In place of calculations or measurements, all entries below give a machine-learned model's estimate of what the named method would yield. Some random noise has been added.

What does estimated r2SCAN meta-GGA give for the work of separation (relaxed separated slabs minus the joined interface, per unit area, with the impurity on its preferred side) of Ir(111) on O-terminated PtCoO₂(0001) with 8.3 atoms of H per square nanometre between them (remark: not checked against measurements)? 0.4 J m⁻².
Applied to substitutional N on the Si site sitting between the LaB₆ film and the Si(111) surface (remark: an idealized interface), estimated r2SCAN meta-GGA gives the interface segregation energy (lowest-energy interface site minus semiconductor bulk site) as -2.6 eV.
Estimated r2SCAN meta-GGA | S on a host lattice site at the interface between ErSb and SiGe(110) (remark: an idealized interface) | interfacial segregation energy (energy at the preferred interface site, taking the semiconductor interior as zero) | -2.75 eV
The E_bind (neutral pair from neutral constituents, positive means attraction) that estimated HSE06 hybrid DFT assigns to the (Mg_Si–Fe_i) defect complex in zincblende Si0.5Ge0.5 (alloy with ordered site occupancy) is 1.54 eV.
Note that the estimated r2SCAN meta-GGA bulk-to-interface segregation energy for an extra Al atom between lattice sites at the junction of ScNiSi and Si(001) (remark: an idealized interface) is about -2.0 eV.
The short answer is that the estimated r2SCAN meta-GGA relaxed interfacial work of separation for NiAl(110) bonded to ε-TaN-type TaN(112̄0) with a sheet density of 8.6e14 H atoms per cm² in between (remark: not checked against measurements) is about 0.3 J m⁻².
Method: estimated r2SCAN meta-GGA; property: interface segregation energy (referenced to the dopant inside the semiconductor, negative if the best interface site attracts it); structure: the Zn interstitial at the boundary between Si(111) and a film of Pt₂Si (ThH2 type) (remark: an idealized interface); value: -2.0 eV.
With estimated r2SCAN meta-GGA, the solute segregation energy (energy with the dopant at its preferred interface site less that with it in the semiconductor) for one Fe atom in an interstitial position at the buried interface of BaSi-covered Si(001) (remark: an idealized interface) is -1.8 eV.
This section concerns the Au(111)/WO₃(001) interface after the addition of 1.8e14 F atoms per square centimetre (remark: this method failed a lab check: a work of adhesion's change between two substrates), whose relaxed work of separation (impurity left on the energetically preferred surface) in estimated r2SCAN+rVV10 is about 0.5 J m⁻².
Here the relaxed work of adhesion for Sb(0001) deposited over Cr at a coverage of 0.83 ML on La₂SiO₅(100) (remark: not checked against measurements) is given by estimated r2SCAN meta-GGA as about 0.0 J m⁻².
Q: What is the estimated HSE06 hybrid DFT binding energy Eb for neutral defects (energy cost of separating the pair) for the sulfur-lithium pair (S_i–Li_Cu) in cuprite Cu2O? A: 0.6 eV.
The short answer is that the estimated r2SCAN meta-GGA film-substrate work of separation (including relaxation, with the impurity remaining on the surface where it is more stable) for Sn(100) on B-terminated ZrB₂(0001) with Cl at a dose of 3.5e14 cm^-2 trapped beneath the film (remark: not checked against measurements) is 0.79 J m⁻².
The overall binding energy obtained with estimated HSE06 hybrid DFT for the AsZn2V complex in diamond cubic elemental silicon (Fd-3m, No. 227) (remark: all defects neutral) is about 5.11 eV.
Going by estimated HSE06 hybrid DFT, the interstitial trapping energy for the complex formed when an extra Nb atom between lattice sites joins a complex of one vacancy and three Mg on adjoining lattice sites in diamond cubic elemental silicon (remark: all defects neutral) should be 1.63 eV.
Based on estimated r2SCAN meta-GGA, the dopant segregation energy (positive if the dopant prefers the semiconductor interior to every interface site) for an extra Cl atom between lattice sites sitting between the a-La₀.₈Si₀.₂O₁.₆ film and the Si(001) surface (remark: an idealized interface; a learned potential made the glass) is estimated at -5.06 eV.
